A fitted model's guesses (not first-principles results).

| compound | symmetry | functional | result |
|---|---|---|---|
| AuGaAl2La2Sr8 | Imm2, #44 | ML-r2SCAN meta-GGA | ħω_p 1.4 eV |
| LaNiGe3Mo9Ir | R-3m, #166 | ML-r2SCAN meta-GGA | ħω_p 3.1 eV |
| Ga4Ag6Ca | P-6m2, #187 | ML-r2SCAN meta-GGA | ħω_p 5.7 eV |
| PtInPd3 | C2/m, #12 | ML-r2SCAN meta-GGA | ħω_p 4.5 eV |
| Ga5PtIr4 | P-31m, #162 | ML-r2SCAN meta-GGA | ħω_p 5.4 eV |
| Au3CaBa5 | P2/m, #10 | ML-r2SCAN meta-GGA | ħω_p 1.8 eV |
| Os5Zr2Si | Pbam, #55 | ML-r2SCAN meta-GGA | ħω_p 3.0 eV |
| Ti6AlO3 | P6_3/mmc, #194 | ML-r2SCAN meta-GGA | ħω_p 2.2 eV |
| Ni5In4Al3TiNd | R3, #146 | ML-r2SCAN meta-GGA | ħω_p 2.5 eV |
| Cr2YTe | Cmcm | ML-r2SCAN meta-GGA | ħω_p 2.1 eV |
| Au2YSi | Cmcm, #63 | ML-r2SCAN meta-GGA | ħω_p 4.1 eV |
| Co4Ni7Sn5Pt9 | Cmm2 | ML-r2SCAN meta-GGA | ħω_p 3.0 eV |
| Zr5GePb3 | P6_3/mcm, #193 | ML-r2SCAN meta-GGA | ħω_p 2.6 eV |
| AlCu3La4 | R3m, #160 | ML-r2SCAN meta-GGA | ħω_p 2.4 eV |
| RhCo2Ga4Al2La | P4/mmm, #123 | ML-r2SCAN meta-GGA | ħω_p 3.7 eV |
| MgCoCuSn | F-43m | ML-r2SCAN meta-GGA | ħω_p 5.1 eV |
| MoCrS4 | P-6m2, #187 | ML-r²SCAN+rVV10, from the Fermi surface | average unscreened plasma frequency 0.6 eV |
| AlCu3Sc4 | P4/mmm, #123 | ML-r2SCAN meta-GGA | ħω_p 4.1 eV |
| Nb2Ta3Er2Si2B2 | C2, #5 | ML-r2SCAN meta-GGA | ħω_p 2.6 eV |
| ZnCu4N3 | P63/mmc | ML-r2SCAN meta-GGA | ħω_p 3.0 eV |
| Ga9Zn6Sr6Ba11 | P4/mmm, #123 | ML-r2SCAN meta-GGA | ħω_p 1.9 eV |
| La2FePt9 | Cmmm | ML-r2SCAN meta-GGA | ħω_p 3.6 eV |
| ScY3Ra3Se8 | Fmmm, #69 | ML-r²SCAN+rVV10 | ħω_p 2.7 eV |
| Dy3Ag4C4 | Immm | ML-r2SCAN meta-GGA | ħω_p 3.4 eV |